Estimates, from a fitted model

compound | ML-estimated fundamental band gap [eV]
CsHoO2: 4.71
Tl4HgSe3.4Te0.6HO0.5: 1.04
Mo2SeBr2: 1.56
SrKN: 1.07
Ta3LiTe2O12: 4.11
AgFeCs2Cl6: 1.91
Zn2NF (zinc nitride fluoride): 3.28
Ba2V2SiBi2O12: 2.73
GaSb2Cl4BrO2: 3.32
KIn3Te2P2: 1.37
Si0.3Ge0.7O2: 5.87
SiMoH2O6 [P2_1/c]: 3.73
Sb2Te2.97O0.03: 0.27
CdLiKS2: 2.92
BPSe2O8: 5.35
HgErCsS3: 3.11
Li2Si2Hg3Ge2S10: 2.78
AgSrAsS4: 2.27
HfRb2Se3: 1.95
CuSbP2S6: 1.72
MnBr2O6: 2.60
K5BiAs4S12: 1.88
AgRbZrSe3: 1.16
Lu0.59Nd0.41VO4: 3.57
Ag2Ga1.5In0.5Se3S [C2]: 1.84
EuSbO4 [C2/c]: 3.80
BaSrS2O8: 8.15
CuLa2CaO5 [I4/mcm]: 2.12
SrEuHf2Te6: 0.61
SrLuLiS3: 3.66
CuFeBaTe3: 0.41
NbOBr0.1Cl1.9: 1.43